Q: What does ML-DFT (r2SCAN) give for IrHg8S8 (iridium mercury sulfide) (Fm-3m)?
A: The interband ε2 (2 eV) is 3.34.